formula  space group  system  functional  remark  result
amorphous Sb25Ge10Te35Se30  -  -  ML-HSE06  a learned potential made the glass  predicted E_g excluding tail states 1.54 eV
Sn0.92P0.08O2.04 glass  -  -  ML-r2SCAN with HSE06's shift  a learned potential made the glass; this method failed a lab check  predicted optical band gap (Tauc) 2.37 eV
ZnO(10-10) (P6_3mc) covered by TiC(100) (Fm-3m)  -  -  ML-r2SCAN+rVV10 with HSE06 band edges  this method failed a lab check  n-SBH 0.21 eV
Zr9Ti3Mn8Cu3Ni  R3, No. 146  -  ML-r2SCAN  -  formation energy -0.12 eV per atom
Ba5ZnAl5  P-6m2, No. 187  -  ML-r2SCAN  -  shear modulus of elasticity 16.5 GPa
La2PdSi7  P-4m2, No. 115  -  ML-r2SCAN  -  plasma frequency 4.28 eV
Re(0001) in contact with ThO2(110) (fluorite structure)  -  -  ML-r2SCAN+rVV10 with HSE06 band edges  -  n-SBH 2.77 eV
RbMgGaF6  Imma  Sr on Rb's site  ML-r2SCAN with HSE06 band edges  further charges may be stable  (0/+) charge transition level above the VBM 6.98 eV
β-AlGaO3/β-Al1.5In0.5O3 heterostructure, (010) orientation, at the in-plane lattice constant of β-Al0.5In0.5GaO3  -  -  an ML model of a dielectric-dependent hybrid + SOC  this method failed a lab check  valence band step from β-Al1.5In0.5O3 to β-AlGaO3 0.27 eV
(100)-oriented BaZrSi2O7 surface  P2_1/c, No. 14  -  ML-r2SCAN  -  E_vac − E_VBM 6.53 eV
Tb on α-Ga2O3(0001)  -  -  ML-r2SCAN  -  interfacial energy -6.98 J/m^2
amorphous Ti59As41 oxide  -  -  ML-r2SCAN+rVV10  a learned potential made the glass  ρ 3.90 g/cc
amorphous Zr14S36Te50  -  -  ML-r2SCAN+rVV10  a learned potential made the glass  ρ 4.68 g/cc
Ni6Zn5Al  P2/m, No. 10  -  ML-r2SCAN  -  plasma frequency 5.87 eV
ZrAu2Zn3  P4/mmm, No. 123  -  ML-r2SCAN  -  formation energy -0.31 eV per atom
HgInGaS4  I-4  -  ML-r2SCAN+rVV10  -  bulk elastic modulus 39.5 GPa
BaMg2Bi2(0001) (P-3m1)/GeTe(100) (Fm-3m) stack  -  -  ML-r2SCAN+rVV10 with HSE06 band edges  -  valence band step from GeTe to BaMg2Bi2 0.15 eV
Hf4Mg5Sc18Mn3Ni3Ir3  P-4m2, No. 115  -  ML-r2SCAN  -  bulk elastic modulus 81 GPa
Hf0.38Si0.35Zr0.27O2 glass  -  -  ML-r2SCAN  a learned potential made the glass  ε(0) 12.9
W8H8HgN4Sn2  P-1  -  ML-r2SCAN+rVV10  -  formation energy -0.15 eV per atom
Cd solute in W at 800 K  -  -  ML-r2SCAN  -  intergranular segregation free energy -1.42 eV
(0001)-oriented CuAgO3 surface  R-3, No. 148  from the bulk band edges  ML-HSE06  -  E_vac − E_VBM 6.99 eV
K0.5Na0.5Ta0.5Nb0.5O3/AgNbO3 heterostructure, (001) orientation, at the in-plane lattice constant of GdScO3  -  -  an ML model of a dielectric-dependent hybrid + SOC  this method failed a lab check  valence band step from AgNbO3 to K0.5Na0.5Ta0.5Nb0.5O3 -0.80 eV
(100)-oriented Ca8Sb5Cl surface  I-4, No. 82  -  ML-r2SCAN+rVV10  -  surface energy σ 0.74 J/m^2
Ba3Sr3Al6Te5Se10  C2/c, No. 15  -  ML-r2SCAN  -  formation energy -1.56 eV per atom
La8AlZnGe6  C2/m, No. 12  -  ML-r2SCAN  -  bulk elastic modulus 59 GPa
(010)-oriented In2Se2S surface  Cc, No. 9  -  ML-r2SCAN+rVV10  -  E_vac − E_VBM 6.05 eV
(310)-oriented Nd6As2S surface  C2/m, No. 12  -  an ML model of the study of adsorption in HSE06 (starting from r2SCAN+rVV10's structures)  -  HSE06 adsorption energy of S -3.85 eV
AgNbO3/LaGa0.25Sc0.75O3 heterostructure, (001) orientation, at the in-plane lattice constant of KTaO3  -  -  an ML model of a dielectric-dependent hybrid + SOC  this method failed a lab check  valence band step from LaGa0.25Sc0.75O3 to AgNbO3 0.82 eV
Na2PbCu(NO2)6  Fmmm, No. 69  -  ML-r2SCAN  -  shear modulus of elasticity 14.9 GPa
ZrSiSe contact to 1L-PtTe2  -  -  ML-r2SCAN+rVV10 with HSE06 band edges  this method failed a lab check  n-SBH 0.92 eV
Na2AgInF6  R3, No. 146  -  ML-r2SCAN  -  electron effective mass 0.56 m₀